Approximate values: calculated results with some random noise added.

With exchange and correlation described by approximate HSE06 hybrid DFT, the ΔE (substituting for Si in Si0.5Ge0.5 atomic layer 2, relative to the main interface site) for Be in place of Ge or Si at the interface of Si0.5Ge0.5 on Si(110) (1.19×10¹⁴ per cm²) (remark: the alloy is an ordered stand-in) is 0.04 eV.
Approximate r²SCAN+rVV10 with HSE06 band edges VBM of PtS relative to BaTe3 for barium tritelluride (001) with a platinum(II) sulfide (101) overlayer: 0.74 eV.
We report the approximate r²SCAN (Ansatz, on VASP's structure, force limit: 0.01) energy of segregation from the bulk for C for Si in the film (site 12, with 8 Ti and 1 Si as neighbours) at a contact of amorphous Ti0.50Si0.50 on Si, sample 18 as about 0.5 eV.
Modelling a defect pair of phosphorus on the carbon site and germanium on the silicon site in 4H-SiC (P63mc, no. 186) with approximate HSE06 hybrid DFT, one finds that the binding energy E_b for neutral defects (energy released on pairing) is 0.10 eV.
The segregation energy per defect that approximate r2SCAN meta-GGA assigns to a Σ13(510) grain boundary in Mo with O at interstitial sites 1 and 2 is -2.34 eV.
If approximate r²SCAN+rVV10 with HSE06 band edges is used for a TmIn3(110) contact on lanthanum chromite (100) (remark: this method failed a lab check: a barrier's change between two metals on one substrate; 4f levels left out), the resulting p-type Schottky barrier is 2.3 eV.
For Cr_i diffusion in trigonal SiO2 (P3221, no. 154, α-quartz, q=0, unpaired electrons: 4), the approximate r2SCAN meta-GGA E_m (3D, upper bound) is 1.1 eV.
Question: For a defect pair of magnesium on the hafnium site and gallium on the hafnium site in monoclinic ordered Hf0.5Zr0.5O2 (Pc, no. 7, an ordered alloy) (remark: the host may rearrange around Ga_Hf–Mg_Hf(-1)), what is the metastable (2−/−) double acceptor level above the valence band in approximate HSE06 hybrid DFT? Answer: about 1.6 eV.
The short answer is that the approximate r2SCAN meta-GGA segregation energy from bulk Si for O (interstitial) at the boundary between the GaP layer and the underlying Si(001) (0.84×10¹⁴ per cm²) is about -0.1 eV.
